Machine-learning estimates

Calculations on amorphous Hf84Si16 oxynitride with 11% N with ML-r2SCAN with HSE06's shift (remark: a learned potential made the glass; this method failed a lab check) yield an estimated Tauc gap of 4.5 eV.
Calculations on amorphous Cu59B29Ge12 oxide with ML-r2SCAN with HSE06's shift (remark: a learned potential made the glass; this method failed a lab check) yield an estimated Tauc gap of 3.8 eV.